Surrogate-model predictions

We ran surrogate r2SCAN+rVV10 on copper(111) on top of iridium oxide (100) (rutile structure) (remark: this method has passed no lab check, and failed one on pairs that react) and found that its work of separation (WoS) is 2.6 J/m2.
We ran surrogate r2SCAN+rVV10 on P42/n Nb3Si(110) on I4/mmm SrO2(001) (remark: this method failed a lab check: work of separation) and found that its work of interfacial separation is 7.4 J/m2.
We ran surrogate r2SCAN+rVV10 on Al6Ge5(10-11) deposited on zinc germanium nitride (010) and found that its work of interfacial separation is 2.5 J/m2.
When P-6m2 WC(10-11) on P63mc ZnO(0001)A is calculated with surrogate r2SCAN+rVV10 (remark: this method failed a lab check: work of separation), the work of interfacial separation is 3.4 J/m2.
We ran surrogate r2SCAN+rVV10 on zinc telluride (100) deposited on lithium hydride (100) and found that its work of interfacial separation is 0.4 J/m2.
When I4/m Ti4O5(100) on P63/mmc Dy(10-10) is calculated with surrogate r2SCAN+rVV10, the work of interfacial separation is 2.8 J/m2.
We ran surrogate r2SCAN+rVV10 on rhombohedral alumina(0001) deposited on lanthanum fluoride selenide (0001) and found that its work of interfacial separation is 1.4 J/m2.
When beryllium(0001) on top of Co-terminated cobalt monosilicide (111) (FeSi structure) is calculated with surrogate r2SCAN+rVV10 (remark: this method has passed no lab check, and failed one on pairs that react), the work of separation (WoS) is 2.9 J/m2.
We ran surrogate r2SCAN+rVV10 on Ni(001) on In2O3(11−20) (corundum structure) (remark: this method failed a lab check: a work of adhesion's change between two substrates) and found that its work of separation (WoS) is 2.1 J/m2.
When P6/mmm AlB2(0001) on P6/mmm LaGa2(0001) is calculated with surrogate r2SCAN+rVV10, the work of interfacial separation is 3.2 J/m2.
When silver(100) deposited on magnesium silicon arsenide (001) is calculated with surrogate r2SCAN+rVV10 (remark: this method failed a lab check: work of separation), the work of interfacial separation is 1.4 J/m2.
We ran surrogate r2SCAN+rVV10 on vanadium dihydride (110) deposited on Ti3AlN(110) and found that its work of interfacial separation is 5 J/m2.